Surrogate-model predictions

When Hf_Zn bound to a nearest-neighbour Zn vacancy in the -2 charge state in zinc-blende ZnTe is calculated with ML-estimated r2SCAN, the migration energy is 1.55 eV.
When substitutional Cd on the Ge site in the first coordination shell of a single O vacancy in alpha-quartz GeO2 is calculated with ML-estimated HSE06, the charge-neutral pair binding energy is 4.51 eV.
When Re_C + V_C complex carrying total charge +1 in SiC (4H) is calculated with ML-estimated r2SCAN, the long-range migration barrier is 5.11 eV.
We ran estimated r2SCAN on C atom at an interstitial site in the 0 charge state in α-Al2O3 and found that its diffusion barrier is 2.7 eV.
We ran ML-estimated HSE06 on Mn substituting for In beside substitutional Li on the In sublattice in cubic InP in F-43m (remark: shallow levels aren't counted) and found that its position of the -2/-3 level above the VBM is 1.14 eV.
We ran ML-predicted HSE06 on the Sc_Ti-V_O complex in rutile TiO2 and found that its binding energy (positive if they attract) (Sc_Ti(-1) + v_O(+2) → Sc_Ti–v_O(+1)) is 0.03 eV.
When an Ag atom occupying a Zr site paired with a La atom occupying a Zr site in HfZrO4 in Pc (an ordered alloy) is calculated with ML-HSE06, the defect-pair binding energy for Ag_Zr(-2) + La_Zr(-1) → Ag_Zr–La_Zr(-3) is -0.04 eV.
When vacancy-mediated Zr_Be (V_Be partner) in charge state 0 in BeO (wurtzite) is calculated with surrogate HSE06, the migration energy is 2.95 eV.
When the Lu_In-Zr_In pair in bixbyite In2O3 is calculated with ML-HSE06, the charge-neutral pair binding energy is 0.06 eV.
When the C_As-Cl_As pair in zinc-blende GaAs is calculated with ML-estimated HSE06, the energy released by the reaction C_As(-1) + Cl_As(+2) → C_As–Cl_As(+1) is 0.6 eV.
When substitutional Fe on the Au sublattice diffusing with a Au vacancy in Au in Fm-3m (fcc) is calculated with surrogate r2SCAN, the migration enthalpy is 0.65 eV.
We ran surrogate HSE06 on substitutional molybdenum on the zinc sublattice next to an iron atom at an interstitial site in wurtzite ZnO and found that its binding energy at E_F = the valence band's top is -2.67 eV.